Properties predicted by machine learning for possibly hypothetical materials:

NiSnTe3 (space group C2/m, no. 12) by ML-r2SCAN+rVV10 => magnetisation 0.010 T